Rough figures, taken from calculations and perturbed at random

approximate HSE06 run on polar orthorhombic HfO2, Al at a Hf site paired with a Zr atom occupying a Hf site finished: distance of the 0/-1 level below the conduction band = 4.74 eV
approximate HSE06 run on wurtzite ZnO, Al at a Zn site paired with a N atom occupying an O site finished: stabilization energy of the pair in Al_Zn(+1) + N_O(0) → Al_Zn–N_O(+1) = -0.08 eV